# Neural-network predictions for possibly hypothetical materials (not first-principles results)

HCa₄GdYGa(BO₃)₆ (space group P1) by ML-HSE06 → estimated band gap Eg 6.4 eV